Estimates, from a fitted model

ML-estimated energy gap [eV]
Ga5Si(PbS3)4: 2.43
Sr2ScInO5: 4.17
CsDyMg3ZnSe6: 2.68
TlGa5Te8: 1.14
Ba1.9SrCa0.1B2O6: 5.69
Sr3Ge0.97Si0.03Sb2Se8: 1.10
Gd4Rb2Ag4S9: 2.25
Sn0.09Ge0.91: 0.49